Surrogate-model predictions

{"compound": "4H-SiC", "system": "Al_C substitution next to a K_i interstitial", "method": "ML-estimated HSE06", "complex binding energy for total charge +2 [eV]": 0.15}